A fitted model's guesses

HfB2O5 [P2_1/c] was studied in ML-r²SCAN shifted to the HSE06 gap, where its Abbe number equals 65.